Estimated by a model fitted to DFT

orthorhombic HfO₂ (hafnium oxide) (Pca2₁, orthorhombic), interstitial barium diffusion, polar orthorhombic, doubly positive / ML-r²SCAN / migration barrier: 1.93 eV